# Predictions of a model fitted to DFT (not calculations)

According to ML-r2SCAN+rVV10 and r2SCAN, Ag2MgGeTe4 (space group R-3m) has a hole polaron mass of 0.46 m_e. According to ML-r²SCAN, Ag1 Au1 Cl4 (space group I4/mcm, no. 140) has a hole polaron mass of 2.81 m_e. At the ML-r²SCAN level, ordered Hg0.5Mg0.5O (space group R-3m, no. 166) shows a hole polaron mass of 2.83 m_e. At the ML-r2SCAN+rVV10 and r2SCAN level, HgAl2Te3Se (space group P-3) shows a hole polaron mass of 0.77 m_e. At the ML-r2SCAN+rVV10 and r2SCAN level, Sb2SeS2 (space group P21/c) shows a hole polaron mass of 0.78 m_e. At the ML-r²SCAN level, Hg1 Se3 Zn2 (space group Cc, no. 9) shows a hole polaron mass of 0.55 m_e. At the ML-r2SCAN+rVV10 and r2SCAN level, Po1 Sc2 Te2 (space group R3m, no. 160) shows a hole polaron mass of 0.362 m_e. At the ML-r2SCAN+rVV10 and r2SCAN level, Ga1 La1 Se3 (space group Ama2, no. 40) shows a hole polaron mass of 1.10 m_e. According to ML-r2SCAN+rVV10 and r2SCAN, S4 Se2 W3 (space group P3m1, no. 156) has a hole polaron mass of 0.79 m_e. At the ML-r²SCAN level, Cd1 Na2 S2 Se2 Si1 (space group Fmm2, no. 42) shows a hole polaron mass of 1.80 m_e. At the ML-r²SCAN level, LiTaWO6 (space group C2/c) shows a hole polaron mass of 6.7 m_e. According to ML-r2SCAN+rVV10 and r2SCAN, S4 Se2 Si3 (space group P3m1, no. 156) has a hole polaron mass of 1.93 m_e. According to ML-r²SCAN, ordered MgZr0.5Ti0.5O3 (space group Cm, no. 8) has a hole polaron mass of 6.0 m_e. At the ML-r²SCAN level, N2 Sr1 Th1 (space group R-3m, no. 166) shows a hole polaron mass of 1.47 m_e. At the ML-r²SCAN level, Br1 Li3 O3 (space group I4cm, no. 108) shows a hole polaron mass of 14.3 m_e. At the ML-r²SCAN level, Al1 B1 O4 Sn1 (space group Pnma, no. 62) shows a hole polaron mass of 2.43 m_e. At the ML-r²SCAN level, BaPdSO6 (space group Pnma) shows a hole polaron mass of 9.7 m_e. According to ML-r²SCAN, O5 Rb2 Ti2 (space group P-43m, no. 215) has a hole polaron mass of 17.9 m_e. At the ML-r²SCAN level, Au1 Co3 S2 Se4 V2 (space group Cc, no. 9) shows a hole polaron mass of 1.97 m_e. According to ML-r2SCAN+rVV10 and r2SCAN, Ac1 Bi1 S3 (space group C2/m, no. 12) has a hole polaron mass of 1.37 m_e. According to ML-r2SCAN+rVV10 and r2SCAN, Ca1 Cu1 S2 Sc1 Se1 (space group Cmcm, no. 63) has a hole polaron mass of 0.92 m_e. According to ML-r2SCAN+rVV10 and r2SCAN, Ag4 Bi2 F6 I1 S3 (space group P1, no. 1) has a hole polaron mass of 3.51 m_e. At the ML-r²SCAN level, Ga1 Hf2 Rh2 Sb1 (space group I-42d, no. 122) shows a hole polaron mass of 0.86 m_e. At the ML-r²SCAN level, Ta2NbO8 (space group C2) shows a hole polaron mass of 6.6 m_e. At the ML-r2SCAN+rVV10 and r2SCAN level, As1 O3 Y1 (space group P2_1/c, no. 14) shows a hole polaron mass of 6.2 m_e. According to ML-r²SCAN, I2 O2 Pb3 (space group Pnma, no. 62) has a hole polaron mass of 3.31 m_e. According to ML-r2SCAN+rVV10 and r2SCAN, CaLaCuTeS2 (space group Cmcm) has a hole polaron mass of 1.31 m_e. At the ML-r²SCAN level, Ce1 N2 Sr1 (space group R-3m, no. 166) shows a hole polaron mass of 1.64 m_e. At the ML-r²SCAN level, Au1 Ga1 Ge1 S4 (space group I-4, no. 82) shows a hole polaron mass of 1.56 m_e. At the ML-r2SCAN+rVV10 and r2SCAN level, Rb2 S2 Sn1 (space group Immm, no. 71) shows a hole polaron mass of 2.74 m_e. According to ML-r²SCAN, As2 S3 Y4 (space group C2/m, no. 12) has a hole polaron mass of 0.51 m_e.